Estimates, from a fitted model

Columns: ML-estimated thermal conductivity λ [W m⁻¹ K⁻¹]; ML-estimated characteristic Debye temperature [K]; ML-estimated linear thermal expansion coefficient [10⁻⁶/K]
Ca<sub>2</sub>Cr<sub>2</sub>Ag<sub>2</sub>GeO<sub>8</sub> = 1.74 424 10.0
P0.89Cd0.11 = 4.20 339 8.7
YCdSb = 7.0 245 15.4
cubic Sc<sub>3</sub>Ga<sub>5</sub>O<sub>12</sub> (Ia-3d, No. 230) = 8.0 630 7.9
GdNiSb = 2.54 299 12.7
CrGeTe<sub>2.76</sub>S<sub>0.24</sub> = 1.42 203 12.3
Si3PtP4 = 10.3 487 5.5
LaB5.76Pd0.1 = 88 724 6.3
tetragonal Sr<sub>2</sub>SiS<sub>4</sub> (I-42m, No. 121) = 1.27 274 15.3
Mg<sub>0.89</sub>Zn<sub>0.11</sub>O = 9.4 840 11.6
Cu12Re2As6O25 = 1.47 283 12.5
Fe4Sb3 = 4.66 286 16.5
CoS<sub>3</sub> = 8.1 485 11.2
MnSeS<sub>3</sub> = 2.26 262 17.5
tetragonal RuNb<sub>3</sub> (P4<sub>2</sub>/mnm, No. 136) = 30.1 392 6.6
CoCl = 3.85 216 22.9
ScRuSb = 14.1 326 10.2
K3Bi2Br9 = 0.331 132 32.9
Ge<sub>6</sub>CN<sub>9</sub> = 13.0 538 5.8
Al<sub>0.2</sub>Ga<sub>0.8</sub>Sb = 13.2 275 6.3
Zr0.76Ti0.24CoSb (F-43m) = 11.8 393 8.6
Cu<sub>3</sub>NbS<sub>3.67</sub>Se<sub>0.33</sub> = 3.11 289 11.4
Sm<sub>3</sub>NbO<sub>7</sub> = 0.97 430 9.5
Cr<sub>2</sub>Si<sub>3</sub> = 8.6 768 11.8
RbLaTi<sub>3</sub>S<sub>8</sub> = 0.66 278 18.5
Ti5Fe3Ge = 7.4 474 10.7
NaTlSe<sub>2</sub> = 0.69 159 23.1
Rb<sub>2</sub>HfCl<sub>6</sub> = 0.88 161 34.5
KSn2Cl5 = 0.63 174 32.2
LiBiTe<sub>2</sub> = 0.70 175 23.8
Sr0.6Eu0.4Sb2Cu1.82 = 10.1 211 17.9
rhombohedral Fe<sub>1.73</sub>Ca<sub>0.27</sub>S<sub>3</sub> (R-3c, No. 167) = 3.77 419 13.2